Machine-learning estimates, not calculations

| formula | functional | interfacial work of separation [J/m2] |
|---|---|---|
| C2/m NbAs2(10-1) on Fm-3m TaN(100) | surrogate r2SCAN+rVV10 | 1.71 |